1. orthorhombic Ca5YZn6 in Cmmm, No. 65: ML-r2SCAN meta-GGA free-carrier plasma frequency 4.58 eV
2. tetragonal AgCu15Ga4 in P4/mmm, No. 123: ML-r2SCAN meta-GGA free-carrier plasma frequency 7.80 eV